Estimated by a model fitted to DFT

| crystal | functional | remark | work of separation [J/m²] |
|---|---|---|---|
| MoGe₂(001)/Ir₄Si₅(001) stack | ML-predicted r2SCAN+rVV10 | - | 4 |
| V₈N(100)/SrS(100) stack | ML-predicted r2SCAN+rVV10 | this method failed a lab check: work of separation | 1.4 |
| SiS₂(010)/AlAs(110) stack | ML-predicted r2SCAN+rVV10 | - | 0.2 |
| P-3m1 Ta2C(0001) on P63/mmc LiO(0001) | ML-predicted r2SCAN+rVV10 | this method failed a lab check: work of separation | 9.8 |
| F-43m BAs(111)B on P63/mmc K3As(10-10) | ML-predicted r2SCAN+rVV10 | - | 1.2 |
| Os(0001) coating on berlinite-type AlPO₄(101̄2) | ML-predicted r2SCAN+rVV10 | this method failed a lab check: a work of adhesion's change between two substrates | 1 |
| Pd₃Te₂(010)/ZnAl₂O₄(100) stack | ML-predicted r2SCAN+rVV10 | this method failed a lab check: work of separation | 1 |
| I41md NbAs(001) on Pm-3m NdCd(100) | ML-predicted r2SCAN+rVV10 | - | 3.1 |
| HfGeO₄(112)/ScVO₄(100) stack | ML-predicted r2SCAN+rVV10 | - | 1.8 |
| TiRe(110)/OsAs₂(010) stack | ML-predicted r2SCAN+rVV10 | this method failed a lab check: work of separation | 3.8 |
| Ni₂Si(100)/FeAs₂(010) stack | ML-predicted r2SCAN+rVV10 | this method failed a lab check: work of separation | 2.4 |
| cubic La(111)/HfRu(100) stack | ML-predicted r2SCAN+rVV10 | - | 4.4 |
| AgMg(110) coating on delafossite-type PdCoO₂(011̄2) | ML-predicted r2SCAN+rVV10 | this method has passed no lab check, and failed one on pairs that react | 2.1 |
| ThO₂(111)/CaGeN₂(110) stack | ML-predicted r2SCAN+rVV10 | - | 1.2 |
| AuZn(110)/KErTe₂(101̄4) stack | ML-predicted r2SCAN+rVV10 | this method failed a lab check: work of separation | 0.9 |
| LuRh₂(110)/Zr₂Se(100) stack | ML-predicted r2SCAN+rVV10 | - | 2.9 |